Estimates for ideal, clean interfaces

estimated r2SCAN+rVV10 run on Pd(111) on Y-ended YB2(0001) (aluminium diboride structure) (remark: this method has passed no lab check, and failed one on pairs that react) finished: work of separation = 4.4 J m⁻²